# Approximate values from a learned model for known or invented materials (not calculations)

At the ML-HSE06 hybrid DFT level, V30MnRuO32 in P4/mmm shows a predicted VBM–CBM gap of 1.98 eV.

At the ML-r²SCAN+rVV10 level, the (001) surface of Mg8Sc2Se9S2 in Pmn21 shows a VBM depth below vacuum of 6.22 eV.

At the ML-r2SCAN meta-GGA level, a neutral C vacancy in Na7CN2 in C2/m (C-rich) shows a formation energy E_f of 1.32 eV.

At the ML-r2SCAN meta-GGA level, In3O18SeTe2Y3 in C2/c, no. 15 shows a CBM effective mass of 0.54 m_e.

According to ML-r2SCAN meta-GGA, N4TbTiV in P4_122, no. 91 (remark: 4f levels left out) has a predicted VBM–CBM gap of 0.66 eV.

According to ML-r²SCAN+rVV10, the 1L HfSe2/Ru(10-11) interface has an unrelaxed work of separation W_sep of 1.45 J/m².

According to ML-r²SCAN+D3, amorphous Sb6As6Ge4S68Se16 (remark: a learned potential made the glass) has a predicted band gap (tail states excluded) of 1.92 eV.

At the ML-r²SCAN with HSE06 band edges level, the GaSb(100)–Zr3Au interface (remark: this method failed a lab check) shows an n-SBH of 0.29 eV.